Task: estimate the ML-r²SCAN result for intermetallic Sr2Zn5Al3 in P-4m2.
Answer: Fermi-level density of states 0.415 per eV per atom

Task: estimate the ML-r²SCAN result for intermetallic AlRuRhZn in F-43m.
Answer: Fermi-level density of states 0.650 per eV per atom

Task: estimate the ML-r²SCAN result for intermetallic Ba2Pd3Zn2 in C2/m.
Answer: Fermi-level density of states 0.450 per eV per atom

Q: What does ML-r²SCAN give for intermetallic K3Au5Fe in I4/mmm?
A: The Fermi-level density of states is 0.274 per eV per atom.